triclinic Na$_{3}$P$_{4}$OBr$_{2}$Cl$_{4}$F$_{7}$ (P1) by ML-HSEsol -> predicted band gap 5.2 eV